Approximate values from a learned model for possibly hypothetical materials (not simulated directly):

[ML-DFT (r2SCAN)] rhombohedral strontium calcium platinum boride Sr2CaPt7B2 (space group R-3m, No. 166): daylight transmittance of a 10 nm film = 29.8 %
[ML-DFT (r2SCAN)] orthorhombic ScTaGa intermetallic (space group Pmmm, No. 47): daylight transmittance of a 10 nm film = 24.2 %